Estimated by a model fitted to DFT

orthorhombic Sr$_2$SnS$_4$(100) on orthorhombic GeAsSe(001); surrogate r2SCAN+rVV10; separation work: 0.28 J m-2
hexagonal SrPd$_5$(0001) on rhombohedral Bi(0001); surrogate r2SCAN+rVV10; separation work: 2.03 J m-2
fluorite-type PtIn$_2$(110) on tetragonal Hf$_2$Si(001); surrogate r2SCAN+rVV10; separation work: 3.11 J m-2
P63/mmc Zr2InN(0001) on Pm-3m Ti3InN(111); surrogate r2SCAN+rVV10; separation work: 4.06 J m-2
Li(110)–AlPO$_4$(10$\bar{1}$2) (berlinite structure) interface; surrogate r2SCAN+rVV10 (remark: this method failed a lab check: a work of adhesion's change between two substrates); ideal work of separation (W$_{sep}$): 1.78 J m-2
Pm-3m ScAl3(100) on Fm-3m HfN(100); surrogate r2SCAN+rVV10; separation work: 2 J m-2
orthorhombic ZrSi(001) on AlB2-type ThNi$_2$(10$\bar{1}$1); surrogate r2SCAN+rVV10; separation work: 2.99 J m-2
Fd-3m ZrMo2(100) on Pm-3m HoRh(100); surrogate r2SCAN+rVV10; separation work: 4.73 J m-2